Estimated by a model fitted to DFT

When a film of Cu(110) on BaSrTi2O6(100) [perovskite (110)] is calculated with ML-estimated r2SCAN+rVV10 (remark: this method failed a lab check: work of separation), the work of separation is 1.04 J/m².
When Pnnm PtGe2(101) on Pnma NiSi(111) is calculated with ML-estimated r2SCAN+rVV10, the work of separation is 2.59 J/m².